Estimated by a model fitted to DFT

Within ML-predicted r2SCAN, the 0 state of Co_i in bixbyite Sc2O3 is found to have a migration barrier of 0.97 eV.

Diffusing Mn interstitials in charge state +3 in Si3N4 (β-phase) was studied in ML-r2SCAN, where its diffusion barrier equals 0.24 eV.

Diffusing H interstitials in charge state +1 in LaAlO3 [R-3c] (rhombohedral) was studied in ML-estimated r2SCAN, where its migration barrier equals 0.51 eV.

Mobile interstitial Ga with charge +1 in In2O3 [Ia-3] (bixbyite) was studied in estimated HSE06, where its migration barrier equals 1.22 eV.

Within ML-predicted r2SCAN, interstitial Au atoms with charge -1 in silicon is found to have a migration barrier of 0.58 eV.

Within estimated r2SCAN, interstitial Ge, q = +4 in CaF2 [Fm-3m] (fluorite-type) is found to have a migration barrier of 2.45 eV.

Migration of interstitial Ru in GaN [P63mc] (wurtzite, charge 0) was studied in surrogate r2SCAN, where its migration barrier equals 1.2 eV.

Within surrogate r2SCAN, As on C moving with a neighbouring V_C with charge -2 in SiC (3C) is found to have a rate-limiting migration barrier of 4.05 eV.

Within surrogate HSE06, Fe interstitial with charge 0 in crystalline InGaZnO4, with Ga and Zn ordered in rows is found to have an activation energy for migration of 0.51 eV.

S interstitial, q = +2 in C (diamond-cubic) was studied in estimated r2SCAN, where its migration barrier equals 2.65 eV.

W atom at an interstitial site in the +3 charge state in ZrO2 (monoclinic) was studied in ML-r2SCAN, where its migration barrier equals 2.65 eV.

Interstitially diffusing C with charge -2 in MgO (rock-salt) was studied in ML-HSE06, where its long-range migration barrier equals 1.99 eV.

Sr_Si–V_Si pair in CoSi2 (fluorite-type) was studied in estimated r2SCAN, where its migration barrier equals 2.33 eV.

Within estimated r2SCAN, interstitial Ba atoms, q = +2 in Al2O3 [C2/m] (θ-phase) is found to have a migration barrier of 1.31 eV.

Within ML-estimated r2SCAN, interstitially diffusing Sn with charge 0 in garnet Y3Al5O12 is found to have a migration barrier of 0.73 eV.

O-site As with an adjacent O vacancy in charge state -1 in LiTaO3 (rhombohedral) was studied in ML-predicted r2SCAN, where its migration energy equals 3.43 eV.